Read every value below as a machine-learned estimate of what the stated method would give, not as a calculation or measurement. Some random noise has been added.

For V(110) deposited over C at 8.5 atoms per nm² on K-ended cubic perovskite-type KMgF3(001) (remark: not checked against measurements), the ML-estimated r2SCAN relaxed separation work is 0.6 J/m2.
The relaxed separation work for Pd(111) in contact with ζ-Fe2N-type Mo2C(101) across an interface containing a sheet density of 2.4e14 F atoms per cm² (remark: not checked against measurements), according to ML-estimated r2SCAN, is 2.2 J/m².
The ML-estimated r2SCAN functional places the interfacial work of separation (both surfaces relaxed, impurity retained by the one that binds it more strongly) for the Ru(0001)/CdF2(111) (fluorite structure) junction incorporating an amount of Cr equivalent to 1/2 ML (remark: not checked against measurements) at about 1.6 J/m².
Estimated work of adhesion (energy per area to part the interface into relaxed surfaces, leaving the impurity where the energy is lower) for the In(101)/MgB2(10-11) (aluminium diboride structure) stack with 13.3 Cl atoms per square nanometre between the layers (remark: this method has passed no lab check, and failed one on pairs that react) (ML-estimated r2SCAN+rVV10): 1.1 J/m2.
The ML-estimated r2SCAN+rVV10 number for the relaxed interfacial work of separation of TiN(001) bonded to Ta2C(01-12) (anti-CdI2 structure) with B at a coverage of 0.38 ML in between (remark: this method has passed no lab check, and failed one on pairs that react) is about 2.7 J/m².
The ML-estimated r2SCAN result for the relaxed work of separation (impurity left on the energetically preferred surface) of LaScO3(100) (orthorhombic perovskite structure) coated with Rh(001), with S at a coverage of 0.92 ML at the boundary (remark: not checked against measurements) is about 0.17 J/m2.
According to ML-estimated r2SCAN+rVV10, the interfacial work of separation (both surfaces relaxed, impurity retained by the one that binds it more strongly) for the interface between Ga(010) and TaB(111) (CrB structure) containing 9.8e14 atoms/cm² of Ti (remark: this method has passed no lab check, and failed one on pairs that react) equals 4.0 J/m².
ML-estimated r2SCAN+rVV10 puts the relaxed interfacial work of separation for the Sn(100)/V-ended 211 MAX-type V2AlC(0001) stack with 5.2e14 atoms/cm² of Cr between the layers (remark: this method has passed no lab check, and failed one on pairs that react) at 3.62 J/m2.
The ML-estimated r2SCAN value of the impurity-modified work of separation for an overlayer of Sb(0001) on TaN-ended TaN(11-21) (ε-TaN structure) with 12.9 C atoms per square nanometre at the buried interface (remark: not checked against measurements) is 0.1 J/m².
Turning to TiN(001) deposited over 13.0 atoms of O per square nanometre on rock salt-type TaN(001) (remark: not checked against measurements), the ML-estimated r2SCAN work of separation amounts to 1.3 J/m2.
In the case of Au(111) bonded to zinc blende-type SiC(110) with S impurities at 1.2e15 cm⁻² in between (remark: this method failed its lab check), the relaxed work of separation (cost per unit area of detaching the film, with the impurity on the more favourable face) from ML-estimated r2SCAN+rVV10 is 0.5 J/m².
For the relaxed work of separation for the Ir(111)/MoB2(01-12) (rhombohedral MoB2 structure) junction incorporating C at a coverage of 0.57 ML (remark: not checked against measurements), the ML-estimated r2SCAN value is 3.6 J/m².
Result for the Ti(0001)/ZnF2(100) (rutile structure) junction incorporating C at a coverage of 0.80 ML (remark: this method has passed no lab check, and failed one on pairs that react), ML-estimated r2SCAN+rVV10 level, impurity-modified work of separation: 2.1 J/m2.
Here the impurity-modified work of separation for Cu(001) on V-ended 211 MAX-type V2AlC(0001) with 3.0 atoms of N per square nanometre between them (remark: this method has passed no lab check, and failed one on pairs that react) is given by ML-estimated r2SCAN+rVV10 as 3.66 J/m².
The relaxed work of separation (cost per unit area of detaching the film, with the impurity on the more favourable face) for Rh(111) in contact with LaAlO3(10-10) (rhombohedral perovskite structure) across an interface containing 7.9 atoms/nm² of Cl (remark: not checked against measurements), according to ML-estimated r2SCAN, is about 0.3 J/m².
